Estimated by a model fitted to DFT

Formula; Space group; System; Theory; Remark; Result
α-GaN; -; substitutional Br impurity at the N site neighboring interstitial F; surrogate HSE06; -; binding energy (positive if they attract) (between neutral defects) 3.32 eV
monoclinic HfO₂; -; substitutional Te impurity at the O site neighboring interstitial vanadium; ML-estimated HSE06; shallow levels aren't counted; transition level below conduction band (+5/+3) 4.33 eV
ZnTe; F4̄3m; diffusion of interstitial Mg, zinc-blende, doubly positive; surrogate HSE06; -; migration barrier 0.73 eV
w-AlN; -; substitutional Li impurity at the Al site neighboring a substitutional Mo impurity at the Al site; estimated HSE06; shallow levels aren't counted; transition level below conduction band (+2/+1) 5.29 eV
diamond cubic Si; Fd3̄m; substitutional Bi impurity neighboring a substitutional Pd impurity; estimated HSE06; -; binding energy (positive if they attract) (between neutral defects) 0.82 eV
SiC; F4̄3m; diffusion of interstitial Ni, 3C, singly positive; ML-HSE06; -; migration barrier 1.84 eV
c-BN; -; substitutional W impurity at the B site neighboring a B self-interstitial; ML-estimated HSE06; -; binding energy (positive if they attract) (W_B(+2) + B_i(+1) → W_B–B_i(+3)) -0.93 eV
alpha-Al2O3; R-3c; interstitial Al next to interstitial Li; ML-HSE06; -; binding energy (positive if they attract) (Fermi level at mid-gap) -0.95 eV
beta-Ga₂O₃; C2/m; substitutional Na impurity at the Ga site neighboring an O self-interstitial; ML-HSE06; -; binding energy (positive if they attract) (Na_Ga(-1) + O_i(+1) → Na_Ga–O_i(0)) 1.66 eV
GaP; F4̄3m; diffusion of interstitial W, zinc-blende, net charge +6; ML-predicted r2SCAN; -; migration barrier 2.31 eV
ZrO2; P42/nmc; Al migration by the vacancy mechanism, tetragonal, on Zr's site, paired with a vacancy of Zr, charge -5; estimated HSE06; -; migration barrier 2.69 eV
zinc-blende InP; F4̄3m; substitutional Cu impurity at the In site neighboring a substitutional Mg impurity at the In site; ML-estimated HSE06; -; binding energy (positive if they attract) (Cu_In(-1) + Mg_In(-1) → Cu_In–Mg_In(-2)) -0.16 eV
cubic Y2O3; Ia-3; Se on O's site next to interstitial vanadium (V, which isn't a vacancy); ML-predicted HSE06; shallow levels aren't counted; transition level above valence band (0/-1) 5.13 eV
bixbyite In₂O₃; Ia3̄; substitutional Be impurity at the In site neighboring interstitial Ni; ML-predicted HSE06; -; binding energy (positive if they attract) (Fermi level at the conduction band's bottom) 1.25 eV
GaSb-I; -; substitutional Cl impurity at the Sb site neighboring a substitutional Zn impurity at the Ga site; ML-estimated HSE06; shallow levels aren't counted; transition level above valence band (+1/-1) 0.63 eV
ZnO; P6₃mc; vacancy-assisted diffusion of substitutional Br on O sites, wurtzite, singly positive; ML-estimated r2SCAN; -; migration barrier 2.72 eV